Surrogate-model predictions

Crystal; Space group; System; Theory; Remark; Result
aluminium nitride; -; substitutional Ge on the Al site adjacent to Co in an interstitial position; ML-HSE06; -; pair binding energy for neutral defects (> 0 is attractive) 1.74 eV
zinc-blende GeSi; -; substitutional Br on the Si site adjacent to substitutional P on the Si site, compositionally ordered alloy; estimated HSE06; -; pair binding energy for EF at midgap (> 0 is attractive) 0 eV
monoclinic zirconium(IV) oxide; -; substitutional Ge on the Zr site adjacent to substitutional Te on the O site; ML-predicted HSE06; -; pair binding energy for (Ge_Zr–Te_O)^{2+} formed from Ge_Zr^{0} + Te_O^{2+} (> 0 is attractive) 1.72 eV
ferroelectric orthorhombic hafnium(IV) oxide; -; substitutional Ta on the Hf site adjacent to C in an interstitial position; ML-estimated HSE06; -; pair binding energy for (Ta_Hf–C_i)^{2-} formed from Ta_Hf^{0} + C_i^{2-} (> 0 is attractive) 0.86 eV
zinc-blende ZnS; F-43m; substitutional Re on the Zn site adjacent to the Zn vacancy; ML-estimated HSE06; shallow levels aren't counted; transition level ε(2+/1+) measured from the VBM 0.28 eV
BN; F-43m; C on B's site next to Re on B's site; ML-predicted HSE06; -; pair binding energy for (C_B–Re_B)^{1-} formed from C_B^{0} + Re_B^{1-} (> 0 is attractive) 1.91 eV
β-gallium sesquioxide; -; interstitial Sb (Sb_i) diffusion, singly positive; ML-predicted r²SCAN; -; migration barrier 0.56 eV
zinc telluride; -; substitutional Be on the Zn site adjacent to substitutional Fe on the Zn site; surrogate HSE06; shallow levels aren't counted; transition level ε(1+/0) measured from the VBM 0.1 eV
indium monophosphide; -; substitutional Al on the In site adjacent to substitutional Sn on the In site; surrogate HSE06; -; pair binding energy for EF at the CBM (> 0 is attractive) -0.02 eV
gallium monoarsenide; -; substitutional O on the As site adjacent to substitutional W on the Ga site; ML-predicted HSE06; -; pair binding energy for (O_As–W_Ga)^{1+} formed from O_As^{1+} + W_Ga^{0} (> 0 is attractive) 1.12 eV
c-diindium trioxide; -; substitutional Re on the In site adjacent to substitutional Si on the In site; estimated HSE06; -; pair binding energy for (Re_In–Si_In)^{2+} formed from Re_In^{1+} + Si_In^{1+} (> 0 is attractive) 0.05 eV
4H-carborundum; -; substitutional Cl on the C site adjacent to substitutional S on the C site; ML-predicted HSE06; shallow levels aren't counted; transition level ε(5+/4+) measured down from the CBM 2.12 eV
cuprite red copper oxide; -; interstitial N (N_i) diffusion, triply negative; ML-r²SCAN; -; migration barrier 0.99 eV
alpha-Al2O3; R-3c; Li on Al's site next to a vacancy of O; ML-predicted HSE06; -; pair binding energy for (Li_Al–V_O)^{1+} formed from Li_Al^{1-} + V_O^{2+} (> 0 is attractive) 1.91 eV
Si2N2O; Cmc21; Ti on Si's site next to interstitial Na; ML-estimated HSE06; -; pair binding energy for EF at the CBM (> 0 is attractive) -0.08 eV
calcium difluoride; Fm-3m; substitutional Mg on the Ca site adjacent to a F interstitial; ML-estimated HSE06; shallow levels aren't counted; transition level ε(0/1-) measured down from the CBM 7.41 eV
C-type yttrium sesquioxide; -; substitutional N on the O site adjacent to substitutional W on the Y site; ML-HSE06; -; pair binding energy for neutral defects (> 0 is attractive) 3.24 eV
gallium mononitride; -; substitutional As on the N site adjacent to substitutional Mo on the Ga site; estimated HSE06; -; pair binding energy for EF at the VBM (> 0 is attractive) -0.04 eV
2H-moly disulfide; P6_3/mmc; substitutional Cl on the S site adjacent to substitutional Fe on the Mo site; ML-HSE06; -; pair binding energy for neutral defects (> 0 is attractive) 0.14 eV
α-quartz silicon(IV) oxide; -; O vacancy adjacent to Na in an interstitial position; surrogate HSE06; shallow levels aren't counted; transition level ε(3+/1+) measured from the VBM 1.65 eV
hafnium zirconate; Pc; substitutional Sc on the Hf site adjacent to Co in an interstitial position, compositionally ordered alloy; ML-HSE06; -; pair binding energy for (Sc_Hf–Co_i)^{1-} formed from Sc_Hf^{1-} + Co_i^{0} (> 0 is attractive) 0.22 eV
gallium monophosphide; -; substitutional Si on the Ga site adjacent to substitutional Sn on the Ga site; ML-predicted HSE06; -; pair binding energy for EF at midgap (> 0 is attractive) -0.31 eV
zinc-blende GaSb; F-43m; Zn on Ga's site next to interstitial C; ML-predicted HSE06; -; pair binding energy for EF at midgap (> 0 is attractive) 0.26 eV
elemental silicon; -; substitutional Pt dopant adjacent to vanadium in an interstitial position; surrogate HSE06; -; pair binding energy for (Pt_Si–vanadium_i)^{1-} formed from Pt_Si^{1-} + vanadium_i^{0} (> 0 is attractive) 1.54 eV